Estimated by a model fitted to DFT

TaON(111) (P21/c) on an YCuS2(100) (Pnma) substrate / estimated r²SCAN+rVV10 / work of separation 1.29 J/m²
P6/mmm MgB2(10-11) on Pm-3m YAg(110) / estimated r²SCAN+rVV10 / work of separation 2.39 J/m²
K(110) (Im-3m) on a FeRh(110) (Pm-3m) substrate / estimated r²SCAN+rVV10 / work of separation 1.1 J/m²
TiAl(101)/PbWO4(001) interface / estimated r²SCAN+rVV10 (remark: this method failed a lab check: a work of adhesion's change between two substrates) / work of separation 1.77 J/m²
Gd2BiO2(001) (I4/mmm) on a KMgH3(100) (Pm-3m) substrate / estimated r²SCAN+rVV10 (remark: this method failed a lab check: work of separation) / work of separation 0.97 J/m²
Fe(110) on ZrO2(−111) (baddeleyite structure) / estimated r²SCAN+rVV10 (remark: this method failed a lab check: a work of adhesion's change between two substrates) / work of separation 1.71 J/m²
VB2(10-12) (P6/mmm) on a FeSi(110) (P213) substrate / estimated r²SCAN+rVV10 (remark: this method failed a lab check: work of separation) / work of separation 4.74 J/m²
ThIr5(0001) (P6/mmm) on a TbHg(111) (Pm-3m) substrate / estimated r²SCAN+rVV10 / work of separation 4.72 J/m²
Fm-3m LaH2(110) on P63/mmc V2AlC(0001) / estimated r²SCAN+rVV10 / work of separation 1.52 J/m²
Sm(0001) (P63/mmc) on a Ti2C(100) (Fd-3m) substrate / estimated r²SCAN+rVV10 / work of separation 2.52 J/m²
KTbS2(10-14) (R-3m) on a RbSmS2(10-14) (R-3m) substrate / estimated r²SCAN+rVV10 / work of separation 0.96 J/m²
ThN(111) (Fm-3m) on a GaPO4(0001) (P3121) substrate / estimated r²SCAN+rVV10 (remark: this method failed a lab check: work of separation) / work of separation 3.42 J/m²
PaIr3(111) (Pm-3m) on a NiS(10-11) (R3m) substrate / estimated r²SCAN+rVV10 / work of separation 2.97 J/m²
K2Te(110) (Fm-3m) on a LiI(100) (Fm-3m) substrate / estimated r²SCAN+rVV10 / work of separation 0.31 J/m²
Fm-3m Cu(100) on P42/mnm GeO2(110) / estimated r²SCAN+rVV10 (remark: this method failed a lab check: work of separation) / work of separation 1.41 J/m²
KNiF3(100) (Pm-3m) on a Li2O(111) (Fm-3m) substrate / estimated r²SCAN+rVV10 / work of separation 1 J/m²